Machine-learning estimates, not calculations

wurtzite AlN, Y on Al's site next to interstitial O; estimated HSE06; binding energy (positive if they attract) (between neutral defects) 0.57 eV
4H-SiC, extra Cl atom between lattice sites adjacent to P on the Si sublattice; surrogate HSE06; reaction energy gain for P_Si(+1) + Cl_i(+1) → P_Si–Cl_i(+2) -0.32 eV
bulk hexagonal BN, complex of a N_B substitution and a vacancy on the B site; ML-HSE06; Fermi-level-dependent binding energy at the conduction band's bottom 0.61 eV
cubic GaAs, nearest-neighbor pair of substitutional Re on the Ga sublattice and Al on the Ga site; ML-HSE06 (remark: shallow levels aren't counted); 0/-1 ionization level above the VBM 1.26 eV
sphalerite (ZnS), F on S's site next to Na on Zn's site; surrogate HSE06 (remark: shallow levels aren't counted); transition level above valence band (0/-2) 3.14 eV
c-silicon, complex formed by a substitutional Te atom and vanadium at an interstitial site; ML-estimated HSE06 (remark: shallow levels aren't counted); (0/+1) defect level above the top of the valence band 1.05 eV
HfO2 (Pca21), complex of Ti at a Hf site and a Ni_i interstitial; ML-predicted HSE06; binding energy at E_F = the conduction band's bottom 0.01 eV
tetragonal SrTiO3 (I4/mcm), La_Sr-Mn_Sr pair; ML-HSE06; binding energy (positive if they attract) (La_Sr(+1) + Mn_Sr(-2) → La_Sr–Mn_Sr(-1)) -0.01 eV
rutile SnO2, H_i interstitial beside substitutional W on the Sn sublattice; ML-predicted HSE06; binding energy of the +2 complex -0.29 eV
low quartz (SiO2), C_O-Y_Si complex; ML-estimated HSE06 (remark: shallow levels aren't counted); position of the +3/+1 level above the VBM 1.64 eV
monoclinic ZrO2, Fe_Zr-V_Zr pair carrying total charge 0; ML-estimated r2SCAN; energy barrier for diffusion (excluding formation) 2.98 eV
AlAs, +3 state of N_As with a neighbouring V_As, zinc-blende; estimated r2SCAN; diffusion barrier 2.23 eV
wurtzite GaN (P63mc), Sn_Ga-O_i complex; estimated HSE06 (remark: shallow levels aren't counted); transition level above valence band (+1/-1) 2.06 eV
GaP (F-43m), As_Ga bound to a nearest-neighbour Ga vacancy [-1], zinc-blende; ML-estimated r2SCAN; diffusion barrier 2.55 eV
InGaZnO4 (P2/m), Ge on Zn's site next to Sn on In's site, an ordered alloy; ML-predicted HSE06; binding energy with the Fermi level at the conduction band's bottom -0.66 eV
zinc-blende GaSb, complex of a Mn atom occupying a Ga site and Sr in place of one Ga atom; ML-estimated HSE06; complex binding energy, Mn_Ga(-1) + Sr_Ga(-1) → Mn_Ga–Sr_Ga(-2) -0.16 eV
α-Al2O3, interstitial Be next to interstitial H; ML-HSE06; complex binding energy for total charge -1 0.58 eV
rutile GeO2 (P42/mnm), Sb on the Ge sublattice in the first coordination shell of B on the Ge sublattice; ML-estimated HSE06; binding energy (Fermi level at the valence band's top) 0.22 eV
litharge-type SnO, extra, interstitial Co atom beside a vacancy on the O site; estimated HSE06 (remark: shallow levels aren't counted); transition level above valence band (+2/+1) 0.54 eV
CuAu-I ordered InGaAs2 (P-4m2), nearest-neighbor pair of Na replacing a Ga atom and Ca on the Ga site, an ordered alloy; estimated HSE06 (remark: shallow levels aren't counted); energy of the -2/-3 transition above the valence band top 0.61 eV
zinc-blende BAs, substitutional beryllium on the boron sublattice next to strontium on the boron site; surrogate HSE06; binding energy (positive if they attract) (Be_B(-1) + Sr_B(+1) + h⁺ → Be_B–Sr_B(+1)) 0.79 eV
hafnon, HfSiO4, 0 state of N_O + V_O complex; estimated HSE06; long-range migration barrier 3.35 eV
Si3N4 (P63/m), B migration by the interstitial mechanism, β-phase, charge +3; estimated r2SCAN; migration barrier 0.6 eV
ZnTe (F-43m), As migration by the interstitial mechanism, zinc-blende, charge -1; ML-r2SCAN; diffusion barrier 0.67 eV
WSe2 (P63/mmc), migration of interstitial ruthenium, bulk 2H, charge +2; ML-r2SCAN; hopping barrier for long-range diffusion 1.53 eV
orthorhombic Si2N2O, vacant N site next to a H interstitial; surrogate HSE06; energy released by the reaction v_N(-1) + H_i(-1) → v_N–H_i(-2) 0.38 eV
Hf0.5Zr0.5O2 in hafnia's polar orthorhombic form, with Hf and Zr in alternate (001) planes, Hf interstitial as a nearest neighbour of substitutional As on the O site; ML-HSE06 (remark: shallow levels aren't counted); transition level above valence band (-1/-2) 5.25 eV
cubic In2O3, complex of a vacancy on the O sublattice and the Be_In substitutional defect at nearest-neighbour separation; surrogate HSE06 (remark: shallow levels aren't counted); +2/+1 level relative to the VBM 0.52 eV
zinc-blende ZnSe, one Fe atom in an interstitial position immediately neighbouring C occupying one Se site; surrogate HSE06; stabilization energy of the pair in C_Se(-2) + Fe_i(+1) → C_Se–Fe_i(-1) 1.43 eV
C (Fd-3m), Sn substituting for C with a single Fe interstitial as its nearest neighbour; estimated HSE06; binding energy with the Fermi level at the valence band's top 0.79 eV
beta-Ga2O3 (C2/m), Cl on O's site next to W on Ga's site; ML-HSE06; binding energy when E_F lies at the host's own trapped hole's level -1.38 eV
wurtzite ZnO, Be on Zn's site next to interstitial N; ML-predicted HSE06 (remark: shallow levels aren't counted); transition level above valence band (+2/+1) 0.69 eV